Ca₄Au₅In (space group No. 123) was studied in ML-r2SCAN, where its colour CIELAB (L*) equals 83.9.

CaMn₂C₂ (space group No. 70) was studied in ML-r2SCAN, where its colour CIELAB (L*) equals 70.9.

Zn₂Rh₃Ge (space group No. 65) was studied in ML-r2SCAN, where its colour CIELAB (L*) equals 76.3.

Zr₅Mn₄Cu (space group No. 123) was studied in ML-r2SCAN, where its colour CIELAB (L*) equals 77.8.

Ca₈Zn₂Rh (space group No. 12) was studied in ML-r2SCAN, where its colour CIELAB (L*) equals 82.3.

AuSc4TeO2 (space group P2/m) was studied in ML-r2SCAN, where its colour CIELAB (L*) equals 72.7.

Within ML-r2SCAN, Ti₄Ge₃Si (space group No. 6) is found to have a colour CIELAB (L*) of 74.9.

Within ML-r2SCAN, Sc₄AgInGa₂ (space group No. 166) is found to have a colour CIELAB (L*) of 76.8.

Within ML-r2SCAN, Pr₄Cr₁₆Ru₃C₁₈ (space group No. 143) is found to have a colour CIELAB (L*) of 75.9.

Sr₃Cu₂Ga₄ (space group No. 194) was studied in ML-r2SCAN, where its colour CIELAB (L*) equals 80.1.

LaCo₂GeSi (space group No. 21) was studied in ML-r2SCAN, where its colour CIELAB (L*) equals 72.6.

Ta7Nb3Cu5Pd6Rh2 (space group P-1) was studied in ML-r2SCAN, where its colour CIELAB (L*) equals 80.7.

Within ML-r2SCAN, Pa₂CuAu₃ (space group No. 25) is found to have a colour CIELAB (L*) of 80.4.

Within ML-r2SCAN, Mg₂Cu₄Au₃ (space group No. 187) is found to have a colour CIELAB (L*) of 87.1.

Within ML-r2SCAN, SrIr₂Ga₂Fe (space group No. 123) is found to have a colour CIELAB (L*) of 75.3.

Within ML-r2SCAN, BaCa₃La₄Cu₄Ge₈ (space group No. 148) is found to have a colour CIELAB (L*) of 73.2.

Within ML-r2SCAN, Ta2Ti15Sn5Ir12W3 (space group C2/m) is found to have a colour CIELAB (L*) of 79.6.

Zn₅NbPt₂ (space group No. 160) was studied in ML-r2SCAN, where its colour CIELAB (L*) equals 79.4.

Within ML-r2SCAN, WPt₂ (space group No. 71) is found to have a colour CIELAB (L*) of 80.0.

SrYAl₄ (space group No. 44) was studied in ML-r2SCAN, where its colour CIELAB (L*) equals 79.7.

Within ML-r2SCAN, LiSr₂AlGe₂ (space group No. 62) is found to have a colour CIELAB (L*) of 75.8.

BaNi₂Rh (space group No. 166) was studied in ML-r2SCAN, where its colour CIELAB (L*) equals 79.2.

Within ML-r2SCAN, TiNiRhIn (space group No. 119) is found to have a colour CIELAB (L*) of 78.6.

Within ML-r2SCAN, Y₂Ir₃InGe₄ (space group No. 115) is found to have a colour CIELAB (L*) of 72.6.